## LiSn5Te6 (C2/m, monoclinic)
ML-r2SCAN+rVV10 results
interband ε2 (0.75 eV): 10.0

## NiRh9Ir2 (P4/mmm)
ML-r²SCAN results
interband ε2 (0.75 eV): 130

## Zr4RuCu (P4/mmm, tetragonal)
ML-r²SCAN results
interband ε2 (0.75 eV): 53

## Sb2CoSi2 (C2/m, monoclinic)
ML-r²SCAN results
interband ε2 (0.75 eV): 15.9